Estimates from a network trained on simulations for known or invented materials (not calculations)

With ML-r2SCAN meta-GGA, we obtain for cubic Y4CuZr12 in #229 an interband ε2 (2 eV) of 18.8.
Calculations on monoclinic Co4Ni2Pd3 in #12 with ML-r2SCAN meta-GGA yield an interband ε2 (2 eV) of 22.7.
With ML-r2SCAN meta-GGA, we obtain for tetragonal Zr6AgAl in #139 an interband ε2 (2 eV) of 21.1.
Calculations on monoclinic Ag5Ga4Sn in #12 with ML-r2SCAN meta-GGA yield an interband ε2 (2 eV) of 19.6.